# Surrogate-model predictions for real and hypothetical materials

When a dilute Ge solute in Ag (space group Fm-3m) is calculated with ML-r²SCAN, the heat of solution from its element is 0.5 eV.
We ran ML-r²SCAN+rVV10 on tetragonal La4GeBi2 (space group I-42d, no. 122) and found that its predicted band gap is 0.0 eV.
When C7H11KO9Bi (space group P-1) is calculated with ML-r²SCAN+rVV10, the electron effective mass is 5 m_e.
We ran ML-r²SCAN+rVV10 on a (11-20)-oriented rhombohedral ReSi4Tc3Mo8 surface (space group R3m, no. 160) and found that its surface energy is 3.0 J/m2.
When amorphous Al28.9Si10.7Ti1.7O39.9N18.8 is calculated with ML-r²SCAN (remark: a learned potential made the glass), the formation energy is -2.4 eV/atom.
When rhombohedral LuRhO3 (space group R-3, no. 148) is calculated with ML-HSE, the predicted band gap is 3.4 eV.
We ran ML-r²SCAN+rVV10 on the graphite–1L-BiOCl interface and found that its unrelaxed work of separation is 0.2 J/m².
When Sb-site Sn (Sn_Sb) in orthorhombic Sr5Sb4 (space group Cmce, no. 64) is calculated with ML-r²SCAN+rVV10 with HSE06 band edges (remark: further charges may be stable), the transition level above valence band (0/-1) is 0.1 eV.
When C on O's site in MgTe2O5 (space group Pbcn) is calculated with ML-r²SCAN with HSE06 band edges (remark: further charges may be stable), the transition level above valence band (+1/0) is 1.7 eV.
We ran ML-r²SCAN+rVV10 on hexagonal Ba3SbAlO3 (space group P6_3/mmc, no. 194) (remark: without LO-TO splitting) and found that its highest zone-center phonon is 779 cm-1.
We ran ML-r²SCAN and r²SCAN+rVV10 on ScGaTe3 (space group Cc) and found that its static dielectric constant is 14.
When triclinic Sr3SiO4F2 (space group P1, no. 1) is calculated with ML-HSE, the electronic permittivity is 2.6.
When O-site N (N_O) in monoclinic Sn(SeO3)2 (space group P2_1/c, no. 14) (in the growth environment that most promotes this defect) is calculated with ML-r²SCAN with HSE06 band edges (remark: further charges may be stable), the formation energy with Fermi level in mid gap is 4.0 eV.
When the Zn(10-10)–1L-PbI2 interface is calculated with ML-r²SCAN+rVV10, the unrelaxed work of separation is 0.3 J/m².
When Zr-site Nb (Nb_Zr) in monoclinic ZrGe2O6 (space group C2/c, no. 15) is calculated with ML-HSE (remark: further charges may be stable), the transition level above valence band (+1/0) is 4.1 eV.
When tetragonal PtS(101) on top of zircon-type CaCrO4(100) is calculated with ML-r²SCAN+rVV10 with HSE06 band edges, the valence offset (film less substrate) is 2.9 eV.
We ran ML-r²SCAN+rVV10 with HSE06 band edges on monolayer GaSe on Au(110) (remark: this method failed a lab check) and found that its electron barrier is 0.8 eV.
When Mg2InReTcAgTe8 (space group P21) is calculated with ML-r²SCAN, the mean lattice thermal conductivity with one isotope of each element at 300 K by the Boltzmann equation in r2SCAN is 1.3 W/(m K).
We ran ML-HSE on monoclinic C7H8ClNO3S (space group Cc, no. 9) (remark: without LO-TO splitting) and found that its highest zone-center phonon is 3269 cm-1.
We ran ML-r²SCAN on Sr3SbN (space group Pm-3m) (at 300 K) and found that its isotopically pure lattice thermal conductivity is 3.0 W/(m K).
When a (001)-oriented monoclinic AgCdIn2V3O12 surface (space group C2/c, no. 15) is calculated with ML-r²SCAN, the ionization potential is 6.4 eV.
We ran ML-r²SCAN on monoclinic Sn3(P2O7)2 (space group P2_1/c, no. 14) and found that its predicted band gap is 4.1 eV.
When an AlGaSb (18.75% Al)/InAs heterostructure, pseudomorphic on GaSb(001) is calculated with ML-HSE06 + spin-orbit coupling (remark: this method failed a lab check), the hole barrier from the first layer into the second is 0.5 eV.
When the interface between largely disordered Y and a-ZrO2 is calculated with ML-r²SCAN (remark: a learned potential made the glass; this method failed a lab check), the effective work function is 3.5 eV.
When hexagonal Y9Al12In2BPd6 (space group P6_3mc, no. 186) is calculated with ML-r²SCAN, the mean linear thermal expansion at 300 K is 11 ppm/K.
We ran ML-r²SCAN with HSE06 band edges on Cs-site Sr (Sr_Cs) in monoclinic Cs16W7O29 (space group Pm, no. 6) (remark: further charges may be stable) and found that its transition level above valence band (0/-1) is 4.4 eV.
We ran ML-r²SCAN on rhombohedral Ba2TeSe (space group R-3m, no. 166) and found that its electronic permittivity by r2SCAN is 5.1.
We ran ML-r²SCAN+rVV10 with HSE06 band edges on cubic K2O(110) on top of cubic Rb2TeCl6(100), lattice match 2 and found that its valence offset (film less substrate) is 1.9 eV.
When Cu-site Li (Li_Cu) in tetragonal Cu2S (space group P4_32_12, no. 96) (in the growth environment that most promotes this defect) is calculated with ML-r²SCAN with HSE06 band edges (remark: further charges may be stable), the formation energy with Fermi level in mid gap is 0.2 eV.
We ran ML-r²SCAN+rVV10 on amorphous silicon-phosphorus-sulfur (13 at.% Si, 17 at.% P and 70 at.% S) (remark: a learned potential made the glass) and found that its density is 2.1 g/cm³.
We ran ML-r²SCAN+rVV10 with HSE06 band edges on CuPd(110) on BN(0001) (layered boron nitride structure) and found that its electron barrier is 3.3 eV.
We ran ML-r²SCAN on cubic AlCu5 (space group F-43m, no. 216) and found that its formation energy is -0.1 eV/atom.